Approximate values: calculated results with some random noise added.

Entry for Ga- or In-site B at the In₀.₅Ga₀.₅P-on-GaAs(001) interface (1.56×10¹⁴ per cm²): approximate r2SCAN meta-GGA energy relative to the main interface site (in place of Ga, in the interior of In0.5Ga0.5P) = about 0.1 eV.
At the approximate r²SCAN (VASP, relaxed) level, the segregation energy from the bulk for a substitutional indium impurity at the a-Ti₀.₅₀(Si,Ge)0.50-on-Si₀.₅Ge₀.₅ contact (sample 3, atomic plane 3, Si site 1, first shell of 2 Ge and 2 Si) is about -0.62 eV.
The approximate HSE06 hybrid DFT functional places the metastable transition level above valence band (+1/0) for the oxygen–fluorine complex (Oᵢ–F(O)) in sapphire (Al₂O₃) (remark: the host may rearrange around F_O–O_i(+1); F_O–O_i(0) has rearranged away from the named sites) at about 3.27 eV.
Checked the approximate HSE06 hybrid DFT binding energy (positive if they attract) (between neutral defects) for the silicon–nitrogen complex (Si(Hf)–N(O)) in zircon-type HfSiO₄ and got 0.76 eV.
Question: For the WTe₂/HfS₂ vdW heterojunction (remark: unreliable, as it has next to no gap), what is the electron barrier from the lower sheet into the upper in approximate r²SCAN+rVV10 with HSE06 band edges? Answer: about 0.85 eV.
Our approximate r²SCAN+rVV10 with HSE06 band edges estimate of the conduction offset (film less substrate) for P4₂/mnm GeO₂ (101) on top of I4₁/a SrMoO₄ (101) is -1.9 eV.
The entry for Fd3̄m MgCu₂ (110) on top of Cmce Ga (111) records the approximate r²SCAN+rVV10 work of separation as about 2.53 J/m².
Entry for In substituting for Ge in plane 3 (site 3, 2 Ge and 2 Si neighbors) at the a-Ti₀.₅₀(Si,Ge)0.50/Si₀.₅Ge₀.₅ interface, sample 10: approximate HSE06+SOC segregation energy from the bulk = about -0.9 eV.
[approximate r2SCAN meta-GGA] The energy relative to the main interface site (in place of Ge, in the second atomic layer of Si0.75Ge0.25) for an interfacial Tl_Ge or Tl_Si defect in the Si₀.₇₅Ge₀.₂₅/Si(001) heterostructure (1.69×10¹⁴ per cm²) (remark: the alloy is an ordered stand-in) is about 0.08 eV.
In approximate r2SCAN meta-GGA, the solute-vacancy binding energy (positive if they attract) associated with niobium-vacancy-assisted migration of niobium-site titanium in Nb is 0.13 eV.
Note that the approximate HSE06 hybrid DFT binding energy (positive if they attract) (v_O(0) + v_O(+2) → v_O–v_O(+2)) for an oxygen divacancy (V(O)–V(O)) in sinoite (Si₂N₂O) is about 0.0 eV.
If you need the electron barrier for LuSi on Si (111), with Ti segregated at the interface (remark: this method failed its lab check), approximate r²SCAN with HSE06 band edges gives 0.7 eV.
Based on approximate HSE06 hybrid DFT, the binding energy (positive if they attract) (Fermi level at the conduction band's bottom) for the hydrogen–lanthanum complex (Hᵢ–La(Zr)) in monoclinic HfZrO₄ (Pc, #7, an ordered alloy) is estimated at 0.54 eV.
When the junction between AlAs₁₋ₓSbₓ (x = 0.5625) and Al₀.₃₇₅Ga₀.₆₂₅As₀.₄₃₇₅Sb₀.₅₆₂₅ grown on InP(001) is treated with approximate HSE06+SOC, the electron barrier from the first layer into the second is about -0.3 eV.
Within approximate r2SCAN meta-GGA, the segregation energy at the deepest site for cobalt containing dissolved tungsten at 800 kelvin comes to about -0.64 eV.
Turning to the junction between LaₓBi₁₋ₓScO₃ (x = 0.5) and BiInO₃ grown on La₀.₅Bi₀.₅ScO₃(001), the approximate dielectric-dependent hybrid+SOC hole barrier from the first layer into the second amounts to about -0.2 eV.
With approximate r2SCAN meta-GGA, the transition level above valence band (-1/-2) for the vacancy–arsenic complex (V(O)–As(Si)) in low quartz (SiO₂) (remark: at or just beyond a band edge in HSE06) is 6.69 eV.
